Input parameters for CuH8C2N4F2O2: ML-estimated transverse sound velocity = 2.37 km s⁻¹